# ML estimates for possibly hypothetical materials (not simulated directly)

Q: What does ML-r2SCAN and HSE06 give for VFeBO₅ [P2₁/c, monoclinic]?
A: The static dielectric constant κ is 17.

Task: estimate the ML-r2SCAN and r2SCAN+rVV10 result for In₄ZrSe₂S₆ [R3m, rhombohedral].
Answer: static dielectric constant κ 18

Q: What does ML-r2SCAN and r2SCAN+rVV10 give for MgInAlSe₄ [I-4, tetragonal]?
A: The static dielectric constant κ is 8.

Q: What does ML-r2SCAN give for Ra2PbThO6 [Pmma]?
A: The static dielectric constant κ is 31.

Q: What does ML-r2SCAN give for Cs₃Ta₅O₄F₂₀ [P2₁2₁2₁, orthorhombic]?
A: The static dielectric constant κ is 8.

Q: What does ML-r2SCAN give for Na₂HfSe₃ [C2/m, monoclinic]?
A: The static dielectric constant κ is 17.

Q: What does ML-r2SCAN+rVV10 and HSE06 give for PbGeS₃ [P2₁/c, monoclinic]?
A: The static dielectric constant κ is 23.

Task: estimate the ML-r2SCAN+U and HSE06 result for BaGaFeF₇ [P6₃mc, hexagonal].
Answer: static dielectric constant κ 10

Task: estimate the ML-r2SCAN result for Sr₃ZrSn₂O₉ [P-1, triclinic].
Answer: static dielectric constant κ 22

Task: estimate the ML-r2SCAN result for Ta₂TeO₈ [C2/m, monoclinic].
Answer: static dielectric constant κ 19

Q: What does ML-r2SCAN, with HSE06's ε∞ give for Sr₃TaO₆ [Cmc2₁, orthorhombic]?
A: The static dielectric constant κ is 11.

Task: estimate the ML-r2SCAN+U, with HSE06's ε∞ result for MnRuF6 [R-3].
Answer: static dielectric constant κ 6.0

Task: estimate the ML-r2SCAN and r2SCAN+rVV10 result for Zn₁₀In₅Te₂₀Pd₂Au₃ [P2₁2₁2, orthorhombic].
Answer: static dielectric constant κ 15

Task: estimate the ML-r2SCAN+U and HSE06 result for PbZn2(P2O7)F2 [Pmmn].
Answer: static dielectric constant κ 15

Q: What does ML-r2SCAN and PBEsol+U give for Sr₂GeO₃ [P2₁/c, monoclinic]?
A: The static dielectric constant κ is 12.

Task: estimate the ML-r2SCAN and r2SCAN+rVV10 result for ZnSiSbP [P1, triclinic].
Answer: static dielectric constant κ 14

Task: estimate the ML-r2SCAN result for DyCuO₂ [R-3m, rhombohedral].
Answer: static dielectric constant κ 11

Q: What does ML-r2SCAN+U and PBEsol+U give for Ba5Mo2O10 [Cc]?
A: The static dielectric constant κ is 25.

Q: What does ML-r2SCAN give for BaClF (barium fluoride chloride) [Pnma, orthorhombic]?
A: The static dielectric constant κ is 9.

Task: estimate the ML-r2SCAN and r2SCAN+rVV10 result for KRbY₂Se₄ [Cmc2₁, orthorhombic].
Answer: static dielectric constant κ 12

Task: estimate the ML-r2SCAN result for LaMgZnNbN₄ [Cc, monoclinic].
Answer: static dielectric constant κ 16

Task: estimate the ML-r2SCAN and HSE06 result for SrCo₂Re₃Si₉P₁₁ [Pca2₁, orthorhombic].
Answer: static dielectric constant κ 24

Task: estimate the ML-r2SCAN+U and HSE06 result for Mg₂TaMnCdPO₁₀ [Cc, monoclinic].
Answer: static dielectric constant κ 17

Q: What does ML-PBEsol+U give for FeSnF₆ [P-1, triclinic]?
A: The static dielectric constant κ is 5.9.